Surrogate-model predictions

Within estimated r²SCAN+rVV10, Bi(0001)/PtAl(111) is found to have a work of separation of 1.5 J m-2.
Within estimated r²SCAN+rVV10, a Ru(0001)/Li₂SiO₃(100) (lithium metasilicate type) stack (remark: this method failed a lab check: a work of adhesion's change between two substrates) is found to have a work of separation of 0.7 J m-2.
Within estimated r²SCAN+rVV10, LuIr₂(110)/Cu₂SiS₃(010) (remark: this method failed a lab check: work of separation) is found to have a work of separation of 2.5 J m-2.
R32 Ni3Se2(01-12) on Fm-3m K2Te(110) was studied in estimated r²SCAN+rVV10 (remark: this method failed a lab check: work of separation), where its work of separation equals 0.5 J m-2.